* a-Y0.6Zr0.4O1.46N0.16/1L WS2: ML-r2SCAN with hybrid band edges (remark: a learned potential made the glass; this method failed a lab check) conduction band offset of Y0.6Zr0.4O1.46N0.16 with respect to WS2 2.7 eV